MoN (molybdenum mononitride) (space group P-6m2), (11-22)-oriented surface
functional: ML-GGA-PBEsol
surface energy γ: 1.99 J/m^2